A fitted model's guesses

formula; symmetry; case; method; result
ordered Ca2Zr0.5Ti0.5SiN4; P21, no. 4; -; ML-HSEsol; predicted band-gap energy 3.46 eV
Ta2Be; I4/mcm; (310) surface; ML-r²SCAN; electron work function 4.22 eV